At the ML-r2SCAN+rVV10 level, Au2CaLaSb2 [#194] shows a shear modulus of elasticity of 31.0 GPa.